compound	functional	valence band offset E_v(VFeSb) − E_v(ZnO) [eV]
ZnO (0001)A [P63mc] covered by VFeSb (100) [F-43m]	ML-r²SCAN+rVV10 with HSE06 band edges	1.77